# Output of a DFT surrogate

[ML-DFT-r2SCAN] Ni₂Lu₄P in P4/mmm: Debye temperature of the mean phonon frequency = 248 K
[ML-r2SCAN+U] Sn3Mn2Si4O14 in C2/c: Debye temperature of the mean phonon frequency = 826 K
[ML-DFT-r2SCAN] Ni₂BaGe₂ in Pmmm: Debye temperature of the mean phonon frequency = 293 K
[ML-DFT-r2SCAN] Sr₂SiSe₄ in Pnma: Debye temperature of the mean phonon frequency = 303 K
[ML-DFT-r2SCAN] Mn3GeCu in I4/mcm: Debye temperature of the mean phonon frequency = 326 K
[ML-DFT-r2SCAN] SrSiB₂O₆ in R3̄: Debye temperature of the mean phonon frequency = 1113 K
[ML-DFT-r2SCAN] InGe₃N₅ in Pca2₁: Debye temperature of the mean phonon frequency = 836 K
[ML-DFT-r2SCAN] MgAg₂SiS₄ in P1̄: Debye temperature of the mean phonon frequency = 426 K